# Surrogate-model predictions

According to ML-r2SCAN+rVV10, amorphous As21Sb23Se56 (remark: a learned potential made the glass) has a density ρ of 4.90 g/cm^3.
At the ML-r2SCAN+rVV10 level, amorphous B66Lu34 oxynitride with 39% N (remark: a learned potential made the glass) shows a density ρ of 5.26 g/cm^3.
According to ML-r2SCAN+rVV10, a-As0.2Sb0.27S0.53 (remark: a learned potential made the glass) has a density ρ of 3.90 g/cm^3.
According to ML-r2SCAN+rVV10, amorphous Ge66Ta23Si11 oxide (remark: a learned potential made the glass) has a density ρ of 4.49 g/cm^3.
At the ML-r2SCAN+rVV10 level, a-Hf0.52Al0.38La0.1O1.76 (remark: a learned potential made the glass) shows a density ρ of 7.16 g/cm^3.
At the ML-r2SCAN+rVV10 level, a-B0.51Hf0.46Nb0.03O1.76 (remark: a learned potential made the glass) shows a density ρ of 5.87 g/cm^3.
According to ML-r2SCAN, amorphous Fe49Co32B19 (remark: a learned potential made the glass) has a density ρ of 7.76 g/cm^3.
According to ML-r2SCAN, a-Au0.04B0.22N0.74 (remark: a learned potential made the glass) has a density ρ of 3.43 g/cm^3.